Estimates for ideal, clean interfaces

We ran ML-estimated r2SCAN+rVV10 on an YPtSb(100) (F-43m)/K$_2$PdCl$_6$(100) (Fm-3m) junction and found that its work of separation is 0.67 J/m^2.

When a Cu(110) (Fm-3m)/Ru(10-10) (P6$_3$/mmc) junction is calculated with ML-estimated r2SCAN+rVV10, the work of separation is 3.77 J/m^2.

When a LaPt$_2$(110) (Fd-3m)/Co$_2$Si(100) (Pnma) junction is calculated with ML-estimated r2SCAN+rVV10, the work of separation is 3.32 J/m^2.

When a BaAg$_2$(112) (Imma)/RuSb$_2$(010) (Pnnm) junction is calculated with ML-estimated r2SCAN+rVV10 (remark: this method failed a lab check: work of separation), the work of separation is 1.38 J/m^2.

We ran ML-estimated r2SCAN+rVV10 on a HoMg(110) (Pm-3m)/PdGe(111) (Pnma) junction and found that its work of separation is 2.94 J/m^2.

When a MgI$_2$(0001) (P-3m1)/BeTe(111)B (F-43m) junction is calculated with ML-estimated r2SCAN+rVV10, the work of separation is 0.17 J/m^2.

We ran ML-estimated r2SCAN+rVV10 on an Ir$_4$Si$_5$(10-1) (P2$_1$/m)/C(110) (Fd-3m) junction (remark: this method failed a lab check: work of separation) and found that its work of separation is 3.73 J/m^2.

We ran ML-estimated r2SCAN+rVV10 on a MoC(11-20) (P-6m2)/GaSe(0001) (P-6m2) junction (remark: this method failed a lab check: work of separation) and found that its work of separation is 0.72 J/m^2.

We ran ML-estimated r2SCAN+rVV10 on a Ti(10-10) (P6$_3$/mmc)/ScSi(010) (Cmcm) junction and found that its work of separation is 2.96 J/m^2.

We ran ML-estimated r2SCAN+rVV10 on an Au(111) (Fm-3m)/Co$_2$FeSi(111) (Fm-3m) junction and found that its work of separation is 3.29 J/m^2.

We ran ML-estimated r2SCAN+rVV10 on a ZrH$_2$(101) (I4/mmm)/CoSn(10-10) (P6/mmm) junction and found that its work of separation is 2.3 J/m^2.

When a ScGe(001) (Cmcm)/YGe$_3$(010) (Cmcm) junction is calculated with ML-estimated r2SCAN+rVV10, the work of separation is 1.93 J/m^2.